Machine-learning estimates, not calculations

Crystal & Functional & Remark & Result \\
\hline
Zn(0001)/TiSi₂(010) (Fddd) & ML-predicted r2SCAN+rVV10 & - & ideal work of separation (W_sep) 1.97 J/m2 \\
film of Y(0001) on Sr-terminated SrMoO₃(001) (cubic perovskite type) & ML-predicted r2SCAN+rVV10 & this method has passed no lab check, and failed one on pairs that react & separation work 1.68 J/m2 \\
Na₂PtO₂(011)/CuAlS₂(110) & ML-predicted r2SCAN+rVV10 & - & ideal work of separation (W_sep) 0.77 J/m2 \\
V₃Si(110)/ZrGeO₄(001) & ML-predicted r2SCAN+rVV10 & this method failed a lab check: work of separation & ideal work of separation (W_sep) 2.63 J/m2 \\
Rh(100)/CdAs₂O₆(10-12) & ML-predicted r2SCAN+rVV10 & this method failed a lab check: work of separation & ideal work of separation (W_sep) 1.8 J/m2 \\
TaC(100)/Zr₅Si₃(10-10) & ML-predicted r2SCAN+rVV10 & - & ideal work of separation (W_sep) 3.24 J/m2 \\
PdAs₂(100)/In₄Se₃(010) & ML-predicted r2SCAN+rVV10 & this method failed a lab check: work of separation & ideal work of separation (W_sep) 0.51 J/m2 \\
Cu₂SnTe₃(010)/Mo₅Si₃(101) & ML-predicted r2SCAN+rVV10 & - & ideal work of separation (W_sep) 2.13 J/m2 \\
Fm-3m Rb2TeCl6(100) on Fm-3m PrN(100) & ML-predicted r2SCAN+rVV10 & - & ideal work of separation (W_sep) 0.29 J/m2 \\
I4/m CsAgO(110) on Pnma Rb2ZnCl4(001) & ML-predicted r2SCAN+rVV10 & - & ideal work of separation (W_sep) 0.29 J/m2 \\
PtAl(100)/YCo₅(10-10) & ML-predicted r2SCAN+rVV10 & - & ideal work of separation (W_sep) 3.21 J/m2 \\
TbZn(110)/Na₂S(111) & ML-predicted r2SCAN+rVV10 & this method failed a lab check: work of separation & ideal work of separation (W_sep) 0.67 J/m2 \\